Crystal  Symmetry  Method  Largest longitudinal g [mV m/N]
AgGa3P2S2  #115  ML-r2SCAN+rVV10 and r2SCAN  16
Cu2HgSiSe2S2  #42  ML-DFT-r2SCAN  54
Ta2Al3VGa3N11  #5  ML-DFT-r2SCAN  28
Ag3Ga2AlSe6  #82  ML-DFT-r2SCAN  70
Zn4Te3Se  #25  ML-r2SCAN+rVV10 and r2SCAN  4
Sc3FeAlS7  P63  ML-r2SCAN and HSE06  51
YAlN2  Pna21  ML-DFT-r2SCAN  162
BiPO4  P3121  ML-DFT-r2SCAN  102
Cu3TaTeO3  #160  ML-DFT-r2SCAN  68
BaAu2SiO3S  #1  ML-r2SCAN+rVV10 and r2SCAN  72
Ca2NbPO7  Cm  ML-DFT-r2SCAN  81
BeMgFe4O8  #216  ML-r2SCAN+U and HSE06  6
Au2HgSiSe2S2  #5  ML-DFT-r2SCAN  123
SrAlF5  #4  ML-DFT-r2SCAN  145
Cs4BaSrPb10  #41  ML-DFT-r2SCAN  48
Mg4Cd2In6S15  #4  ML-r2SCAN+rVV10 and r2SCAN  97
Li8SiO6  P63cm  ML-DFT-r2SCAN  10
Zn2Fe2OSe3  #115  ML-r2SCAN and PBEsol+U  24
Nb2Rh2AuSb  #122  ML-DFT-r2SCAN  18
BaSrSeS  R3m  ML-r2SCAN+rVV10 and r2SCAN  9
BiAuSe3  #160  ML-r2SCAN+rVV10 and r2SCAN  179
BaSrMg2Sb2O  #107  ML-r2SCAN+rVV10 and r2SCAN  68
HgZnTe2  #31  ML-r2SCAN+rVV10 and r2SCAN  15
LiKHPO3  #5  ML-r2SCAN+rVV10 and r2SCAN  60
La5Dy3O12  I212121  ML-DFT-r2SCAN  2
AgTe4As2P  #1  ML-DFT-r2SCAN  181
Co3TeRhSe4S3  Pca21  ML-DFT-r2SCAN  11
Gd5Y15Cu4Te8O24  #9  ML-PBEsol+U  20
KPbIO6  P6322  ML-DFT-r2SCAN  5
Cu2SbSiTe2S2  C2  ML-DFT-r2SCAN  36
TeSeCl4  #160  ML-r2SCAN+rVV10 and r2SCAN  200
Mg2NbO3N  Cmc21  ML-DFT-r2SCAN  83